Machine-learning estimates, not calculations

According to ML-estimated DFT-HSE06, a complex of a Na atom occupying an Al lattice site and an Y atom occupying an Al lattice site in sapphire (Al2O3) (remark: shallow levels aren't counted) has a (−1/0) charge transition level below the CBM of 6.8 eV.

At the ML-estimated DFT-HSE06 level, a complex of a F atom occupying an O lattice site and an interstitial Cr atom in A-La2O3 (remark: shallow levels aren't counted) shows a (−1/0) charge transition level above the VBM of 4.76 eV.

According to estimated DFT-HSE06, a complex of a vacancy and an interstitial Cr atom in Si has a complex binding energy for (Vac_Si-Cr_i) (q = +1) formed from Vac_Si (q = 0) + Cr_i (q = +1) (energy cost of separating the pair) of 2 eV.

At the surrogate DFT-HSE06 level, a complex of a Hf atom occupying a Si lattice site and an interstitial N atom in low quartz (SiO2) shows a complex binding energy for neutral pair from neutral constituents (energy cost of separating the pair) of 0.42 eV.

According to ML-predicted DFT-HSE06, a complex of a C atom occupying an O lattice site and a Lu atom occupying a Hf lattice site in HfO2 (space group No. 29) has a complex binding energy for neutral pair from neutral constituents (energy cost of separating the pair) of 2.88 eV.

According to ML-estimated DFT-r2SCAN, Sb migration by the interstitial mechanism in GeO2 (space group P42/mnm) (rutile, charge +3) has a migration barrier of 1.84 eV.

According to ML-estimated DFT-HSE06, a complex of a Fe atom occupying an In lattice site and an interstitial Na atom in bixbyite In2O3 (space group No. 206) has a complex binding energy for neutral pair from neutral constituents (energy cost of separating the pair) of 0.81 eV.

According to ML-predicted DFT-HSE06, a complex of a Ba atom occupying a Ga lattice site and a S atom occupying a N lattice site in GaN (remark: shallow levels aren't counted) has a (0/+1) charge transition level below the CBM of 2.47 eV.

At the surrogate DFT-HSE06 level, Li on Zn's site next to Mg on Ga's site in InGaZnO4 (space group P2/m) (an ordered alloy) shows a complex binding energy for (Li_Zn-Mg_Ga) (q = 0) formed from Li_Zn (q = 0) + Mg_Ga (q = 0) (energy cost of separating the pair) of 0.29 eV.

According to ML-estimated DFT-HSE06, a complex of a Be atom occupying an Al lattice site and a Ti atom occupying a La lattice site in rhombohedral LaAlO3 has a complex binding energy for (Be_Al-Ti_La) (q = -1) formed from Be_Al (q = -1) + Ti_La (q = 0) (energy cost of separating the pair) of 0.15 eV.

According to ML-predicted DFT-HSE06, a complex of a Li atom occupying a Zn lattice site and an interstitial Cu atom in zinc-blende ZnS has a complex binding energy for (Li_Zn-Cu_i) (q = +1) formed from Li_Zn (q = -1) + Cu_i (q = +2) (energy cost of separating the pair) of 1.29 eV.

According to ML-DFT-HSE06, a complex of a Ti atom occupying a B lattice site and an interstitial Cr atom in h-BN has a complex binding energy for (Ti_B-Cr_i) (q = +3) formed from Ti_B (q = +1) + Cr_i (q = +2) (energy cost of separating the pair) of -1.11 eV.

At the ML-DFT-HSE06 level, a complex of an interstitial Li atom and an interstitial vanadium atom in beta-Ga2O3 (space group No. 12) shows a complex binding energy for (Li_i-vanadium_i) (q = +1) formed from Li_i (q = +1) + vanadium_i (q = 0) (energy cost of separating the pair) of 0.26 eV.

According to ML-DFT-HSE06, Ge on C's site next to S on Si's site in 4H-SiC (space group P63mc) has a complex binding energy for (Ge_C-S_Si) (q = 0) formed from Ge_C (q = 0) + S_Si (q = 0) (energy cost of separating the pair) of 0.85 eV.

At the ML-estimated DFT-HSE06 level, Cd on Zn's site next to In on Zn's site in wurtzite ZnO (space group P63mc) shows a complex binding energy for Fermi level in the middle of the gap (energy cost of separating the pair) of 0.04 eV.

At the ML-estimated DFT-HSE06 level, a complex of a P atom occupying an Y lattice site and a Ti atom occupying an Y lattice site in cubic Y2O3 (space group No. 206) shows a complex binding energy for (P_Y-Ti_Y) (q = -3) formed from P_Y (q = -2) + Ti_Y (q = -1) (energy cost of separating the pair) of 0.74 eV.

According to estimated DFT-HSE06, a complex of a substitutional P atom and an interstitial Cu atom in Ge has a complex binding energy for (P_Ge-Cu_i) (q = 0) formed from P_Ge (q = +1) + Cu_i (q = +1) + 2 e⁻ (energy cost of separating the pair) of 0.12 eV.

According to ML-DFT-HSE06, a complex of an O atom occupying a Te lattice site and an interstitial Cr atom in CdTe has a complex binding energy for (O_Te-Cr_i) (q = +2) formed from O_Te (q = 0) + Cr_i (q = +2) (energy cost of separating the pair) of 0.24 eV.

According to estimated DFT-HSE06, a complex of a Ca atom occupying a Ga lattice site and an interstitial Fe atom in GaSb (remark: shallow levels aren't counted) has a (−1/0) charge transition level below the CBM of 0.25 eV.

According to estimated DFT-HSE06, Li on Zr's site next to Nb on Zr's site in monoclinic ZrO2 (space group P21/c) (remark: shallow levels aren't counted) has a (−3/−2) charge transition level above the VBM of 4.46 eV.

At the surrogate DFT-HSE06 level, a complex of a Na atom occupying a Zr lattice site and a Ti atom occupying a Zr lattice site in HfZrO4 (space group No. 7) (alloy in an ordered configuration) (remark: shallow levels aren't counted) shows a (0/+1) charge transition level above the VBM of 0.68 eV.

At the ML-DFT-HSE06 level, Vac_Y-mediated La_Y diffusion in rhombohedral YOF (space group No. 166) (-3 charge state) shows a migration barrier of 3.13 eV.

According to ML-estimated DFT-HSE06, a complex of an Ag atom occupying a Zn lattice site and a Mg atom occupying a Zn lattice site in ZnSe has a complex binding energy for neutral pair from neutral constituents (energy cost of separating the pair) of 0.09 eV.

At the surrogate DFT-HSE06 level, Zn on Al's site next to interstitial Fe in wurtzite AlN (space group P63mc) (remark: shallow levels aren't counted) shows a (0/+1) charge transition level above the VBM of 1.92 eV.